Estimated by a model fitted to DFT

| formula | symmetry | case | functional | remark | result |
|---|---|---|---|---|---|
| 4H-SiC | P63mc | S replacing a Si atom beside a N atom occupying a C site | surrogate HSE06 | - | binding energy (positive if they attract) (N_C(+1) + S_Si(0) + e⁻ → N_C–S_Si(0)) 1.55 eV |
| monoclinic HfO2 | - | nearest-neighbour configuration of interstitial Ni and the N interstitial | ML-predicted HSE06 | - | binding energy associated with N_i(-1) + Ni_i(+1) → N_i–Ni_i(0) 0.97 eV |
| monoclinic ZrO2 | - | one Ti atom in place of a host Zr atom as a nearest neighbour of the Nb-on-Zr substitution | surrogate HSE06 | shallow levels aren't counted | ε(+1/0) − E_V 3.52 eV |
| Hf0.5Zr0.5O2 in hafnia's polar orthorhombic form, with Hf and Zr in alternate (001) planes | - | Fe-on-Zr substitution and Ta on the Hf sublattice on neighbouring sites | ML-HSE06 | - | stabilization energy of the pair in Fe_Zr(0) + Ta_Hf(+1) → Fe_Zr–Ta_Hf(+1) 0.13 eV |
| Al2O3 | - | 0 state of As atom at an interstitial site, corundum | ML-r2SCAN | - | rate-limiting migration barrier 1.6 eV |
| alpha-quartz silica | P3221, no. 154 | defect pair of interstitial vanadium and zirconium at the silicon position | ML-HSE06 | - | pairing energy (Fermi energy at mid-gap, positive means attraction) 0.4 eV |
| α-GaN | - | La_Ga-Cu_i pair | ML-estimated HSE06 | - | pair binding energy (La_Ga(0) + Cu_i(+2) → La_Ga–Cu_i(+2)) 0.31 eV |